Estimates for ideal, clean interfaces

ML-r²SCAN+rVV10 run on rhombohedral Ca2AsI(0001) covered by orthorhombic FeAl6(001) (remark: this method failed a lab check: work of separation) finished: work of separation (WoS) = 0.3 J m-2
ML-r²SCAN+rVV10 run on hexagonal MoC(10-11) covered by cubic YB6(111) finished: work of separation (WoS) = 3 J m-2
ML-r²SCAN+rVV10 run on monoclinic CuAl(11-2) covered by cubic Ag(110) finished: work of separation (WoS) = 2.1 J m-2
ML-r²SCAN+rVV10 run on cubic Ti3InN(100) covered by cubic AuZn(100) finished: work of separation (WoS) = 2.7 J m-2
ML-r²SCAN+rVV10 run on Au(001)/Y2Si2O7(110) (remark: this method failed a lab check: a work of adhesion's change between two substrates) finished: interfacial cleavage energy = 0.7 J m-2
ML-r²SCAN+rVV10 run on Al(111) on In2O3(11−20) (corundum structure) (remark: this method failed a lab check: a work of adhesion's change between two substrates) finished: interfacial cleavage energy = 1.9 J m-2
ML-r²SCAN+rVV10 run on P63/mcm Sc5Ge3(0001) on Fm-3m Na2Se(111) (remark: this method failed a lab check: work of separation) finished: work of separation (WoS) = 1.1 J m-2
ML-r²SCAN+rVV10 run on cubic TiN(100) covered by hexagonal WB2(0001) finished: work of separation (WoS) = 3 J m-2
ML-r²SCAN+rVV10 run on cubic YP(100) covered by orthorhombic PdSi(101) finished: work of separation (WoS) = 1.4 J m-2
ML-r²SCAN+rVV10 run on AgMg(110)/NiSi(111) (remark: this method has passed no lab check, and failed one on pairs that react) finished: interfacial cleavage energy = 2.3 J m-2
ML-r²SCAN+rVV10 run on rhombohedral Ba3Nb2O8(0001) covered by cubic YB6(111) (remark: this method failed a lab check: work of separation) finished: work of separation (WoS) = 1.1 J m-2
ML-r²SCAN+rVV10 run on C2/m CoGe(110) on P63/mmc NiAs(10-11) finished: work of separation (WoS) = 3 J m-2